# Predictions of a model fitted to DFT for materials that may not exist

With ML-r²SCAN+rVV10, we obtain for mercury zinc cobalt telluride (Hg24Zn7CoTe32) in P-43m a volume per atom of 32.7 Å3/atom.
Calculations on La6Hf6Mg2As3P10Se in Amm2 with ML-DFT-r2SCAN yield a volume per atom of 22.0 Å3/atom.
With ML-vdW-DF3-opt2, we obtain for barium holmium chromium sulfide (Ba4HoCr3S12) in P6_3/mmc a volume per atom of 23.0 Å3/atom.
With ML-DFT-r2SCAN, we obtain for Zr4N3As in R-3m a volume per atom of 13.9 Å3/atom.
With ML-vdW-DF-cx, we obtain for Si6Sn3BiPt4Rh18 in C2/m a volume per atom of 14.6 Å3/atom.
With ML-DFT-r2SCAN, we obtain for S2Fe3Co in R-3m a volume per atom of 14.0 Å3/atom.
Calculations on yttrium magnesium germanide (Y6Mg23Ge) in Fm-3m with ML-DFT-r2SCAN yield a volume per atom of 24.5 Å3/atom.
With ML-DFT-r2SCAN, we obtain for SrAlMo3 intermetallic in R3m a volume per atom of 20.3 Å3/atom.
Calculations on barium beryllium tin antimonide (Ba2Be3Sn4Sb) in P-4m2 with ML-DFT-r2SCAN yield a volume per atom of 25.5 Å3/atom.
With ML-DFT-r2SCAN, we obtain for Sc2HfVRe4 intermetallic in P4/mmm a volume per atom of 16.2 Å3/atom.
With ML-r²SCAN+rVV10, we obtain for Cu2BiSbN2O12 in P3m1 a volume per atom of 12.0 Å3/atom.
With ML-r²SCAN+U, we obtain for lanthanum bismuth oxide (La3Bi5O12) in Imm2 a volume per atom of 17.6 Å3/atom.